Rough figures, taken from calculations and perturbed at random.

Result for a bilayer with In2Se3-oct on top of PdS2 (remark: this method failed a lab check: barrier for holes), approximate r2SCAN+rVV10 with HSE06 band edges level, band offset VBM(bottom layer) − VBM(top layer): about 0.41 eV.
The approximate r2SCAN+rVV10 with HSE06 band edges band offset VBM(bottom layer) − VBM(top layer) for a bilayer with BiTeBr on top of MoTe2 (remark: unreliable, as it has next to no gap; this method failed a lab check: barrier for holes) is about 1.7 eV.
For the band offset VBM(bottom layer) − VBM(top layer) of a bilayer with WTeS on top of WSSe (remark: this method failed a lab check: barrier for holes), approximate r2SCAN+rVV10 with HSE06 band edges yields about 0.7 eV.
We consider a bilayer with Mo0.75W0.25S2 on top of SnSe2 (remark: this method failed a lab check: barrier for holes), for which the approximate r2SCAN+rVV10 with HSE06 band edges band offset VBM(bottom layer) − VBM(top layer) is about -0.68 eV.
Approximate r2SCAN+rVV10 with HSE06 band edges band offset VBM(bottom layer) − VBM(top layer) for Bi2Te3 on ZrNI (remark: this method failed a lab check: barrier for holes): -0.05 eV.
Within approximate r2SCAN+rVV10 with HSE06 band edges, the band offset VBM(bottom layer) − VBM(top layer) for a bilayer with SbI3 on top of BiOBr (remark: this method failed a lab check: barrier for holes) comes to -1.43 eV.
